Machine-learning estimates, not calculations

baddeleyite-type hafnium oxide, hydrogen in an interstitial position paired with vanadium in an interstitial position by ML-predicted HSE (remark: shallow levels aren't counted) → (0/-) level's depth below the conduction band minimum 1.15 eV